Approximate values: calculated results with some random noise added.

If approximate DFT (r2SCAN) is used for the a-Al2O3–largely disordered NiPb interface, with 7 interfacial O atoms per nm² (remark: a learned potential made the glass), the resulting unrelaxed interfacial separation energy per unit area is about 2.19 J m⁻².
Approximate hybrid DFT (HSE06) predicts the ΔE (main interface site → interstitial site in bulk GaAs) for an interstitial Cu atom at the GaAs-on-Ge(110) interface (at a coverage of 1.46 × 10¹⁴ atoms cm⁻²) (remark: another sort of site lies lower) to be 0.22 eV.
This section concerns substitutional Sn on Ge or Si sites at the Ge/Si(001) interface (at a coverage of 1.69 × 10¹⁴ atoms cm⁻²), whose segregation energy relative to bulk silicon in approximate DFT (r2SCAN) is about -0.1 eV.
Note on a Si–Si defect pair (Si_{Ge}–Si_{Ge}) in alpha-quartz germania: pairing energy (positive if bound) for neutral pair from neutral constituents with approximate hybrid DFT (HSE06) is about 0.39 eV.
The approximate hybrid DFT (HSE06) number for the partition energy E_part (in In0.5Al0.5As − in In0.5Ga0.5As) of Mg in place of Al, Ga or In at the interface of In0.5Al0.5As on In0.5Ga0.5As(001) (1.44×10¹⁴ per cm²) is 0.20 eV.
Entry for P substituting for N at the In0.25Ga0.75N/GaN(0001) heterointerface (at a coverage of 0.71 × 10¹⁴ atoms cm⁻²): approximate DFT (r2SCAN) E_seg (relative to bulk In0.25Ga0.75N) = about -0.05 eV.
If you need the n-type Schottky barrier height for HfZn2 on ZnO(0001) (remark: this method failed its lab check), approximate r2SCAN with HSE06 band edges gives about -0.6 eV.
Checked the approximate DFT (r2SCAN) max. ETS over solute jumps for diffusion of the P_{Ge}-Va_{Ge} complex in diamond-cubic germanium (q=-2, unpaired electrons: 1) (remark: At the lowest form or the saddle a carrier is only weakly bound, and spreads over much of the supercell) and got 1.15 eV.
For Sb substituting for N at the Al0.25Ga0.75N/GaN(0001) heterointerface (at a coverage of 2.85 × 10¹⁴ atoms cm⁻²), approximate hybrid DFT (HSE06) gives the energy difference ΔE (N site in the bulk-like region of Al0.25Ga0.75N minus main interfacial site) as 0.38 eV.
If you need the segregation energy relative to bulk silicon for B in place of Ge or Si at the interface of Ge on Si(001) (0.84×10¹⁴ per cm²), approximate DFT (r2SCAN) gives about -0.36 eV.
The value we adopt for the approximate hybrid DFT (HSE06) pairing energy (positive if bound) for neutral pair from neutral constituents of Be on Ga's site next to In on Ga's site in beta-Ga2O3 (C2/m) is -0.4 eV.
Result for B_{i} migration in ordered ferroelectric HZO (q=+3), approximate DFT (r2SCAN) level, migration energy (Em) parallel to [1 0 0]: 1.13 eV.
For a Sc–vacancy defect pair (Sc_{Hf}–Va_{O}) in HZO (#7, long-range-ordered alloy), the approximate PBE0 transition level ε(1-/0) measured from the VBM is 4.5 eV.
We consider a F–vacancy defect pair (F_{O}–Va_{Ge}) in rutile germania (remark: F_O–v_Ge(+1) can rearrange into a lower defect; the host may rearrange around F_O–v_Ge(+1); F_O–v_Ge can rearrange into a lower defect; v_Ge(0) can rearrange into a lower defect; the host may rearrange around v_Ge(0); v_Ge can rearrange into a lower defect), for which the approximate PBE0 pairing energy (positive if bound) for (F_{O}-Va_{Ge})¹⁺ from F_{O}¹⁺ + Va_{Ge}⁰ is 1.45 eV.
